ML-r2SCAN predicts that hexagonal HgMo14Rh6Pb (P63/mcm) has an absorption of a small sphere in water (400 to 700 nm) of 8.25 μm²/μm³.

ML-r2SCAN gives monoclinic Y6IrTe5 (C2/m) a plasmonic quality −ε1/ε2 at 633 nm of 0.00.

ML-r2SCAN predicts that orthorhombic Mg2MnAl8Co5Pt4 (Amm2) has a wavelength (dip in reflectance) of 506 nm.

ML-r2SCAN gives tetragonal Sc2Ag2O2SeS (P4mm) a largest longitudinal g of 28 mV m/N.